Machine-learning estimates for real and hypothetical materials (not calculations):

[ML-r²SCAN with HSE06 band edges] WC/CdS(10-10) (remark: this method failed a lab check): electron barrier = 0.11 eV